- Mn3In3SnSbO12 (space group #146): ML-r2SCAN+U predicted VBM–CBM gap 0.96 eV
- GaN/Mg0.125Zn0.875O (substrate: Mg0.1875Zn0.8125O(0001)): ML-HSE06 with spin–orbit coupling (remark: this method failed a lab check) barrier height for holes going from GaN to Mg0.125Zn0.875O 0.09 eV